Machine-learning estimates, not calculations

| Compound | Symmetry | System | Method | Result |
|---|---|---|---|---|
| 4H-SiC | - | mobile interstitial P [+5] | ML-r2SCAN | hopping barrier for long-range diffusion 2.82 eV |
| HfO2 | Pca21 | interstitial lutetium diffusion, polar orthorhombic, charge +3 | surrogate r2SCAN | migration enthalpy 2.46 eV |
| bixbyite In2O3 | - | W atom at an interstitial site in the +1 charge state | ML-predicted HSE06 | long-range migration barrier 1.62 eV |